Surrogate-model predictions

At the ML-r2SCAN+rVV10 level, the (101̄) CsSr₂U₂VS₁₀ surface in P2₁/m, monoclinic shows a surface energy of 0.4 J/m^2.

At the ML model of a dielectric-dependent hybrid with spin–orbit coupling level, the junction between LaAlO₃ and NaNbₓSb₁₋ₓO₃ (x = 0.75) (substrate: SrHf₀.₂₅Ti₀.₇₅O₃(001)) (remark: this method failed a lab check) shows a valence band offset (LaAlO₃ relative to NaNb₀.₇₅Sb₀.₂₅O₃) of 0.1 eV.

At the ML-r2SCAN level, V_Ag⁰ in Ag₃SnTe₄ in I4̄2m, tetragonal (Ag-rich) shows a formation energy of 0.7 eV.

At the ML model of a dielectric-dependent hybrid with spin–orbit coupling level, the junction between β-(AlₓIn₁₋ₓ)₂O₃ (x = 0.75) and β-(InₓGa₁₋ₓ)₂O₃ (x = 0.125) (substrate: β-Ga₂O₃(010)) (remark: this method failed a lab check) shows a conduction band offset (β-In₀.₂₅Ga₁.₇₅O₃ relative to β-Al₁.₅In₀.₅O₃) of -1.0 eV.

According to ML-r2SCAN+rVV10, Ba₇TlH₇S₁₀I₇Br in P1̄, triclinic has an average electron effective mass of 1.6 m_e.

At the ML-r2SCAN+rVV10 on a learned potential's paths level, germanium diffusion via vacancies in GeP₄Se₇ in P3̄m1, trigonal (ion charge: 2, path: the easiest) shows a migration barrier of 1.4 eV.

At the ML-r2SCAN level, the (100) MgTe₂ surface in Pa3̄, cubic shows a valence band maximum below the vacuum level of 5.4 eV.

According to ML-r2SCAN+rVV10 with HSE06 band edges, Ho_Te in ZnMoTeO₆ in P2₁2₁2, orthorhombic (remark: further charges may be stable; 4f levels left out) has a (+/0) donor level above the valence band of 1.2 eV.

According to ML-r2SCAN+rVV10, Lu₄C₇ in P2₁/c, monoclinic has an elastic shear modulus of 78 GPa.

At the ML-r2SCAN level, Sc6SiTe3O2 in Pm-3m shows a heat of formation of -1.8 eV atom⁻¹.

According to ML-r2SCAN+rVV10, LaHBrF in R3̄m, rhombohedral has a hole eff. mass of 2.7 m_e.

According to ML-r2SCAN, Mg-doped Al at 550 K has a grain boundary segregation free energy of -0.3 eV.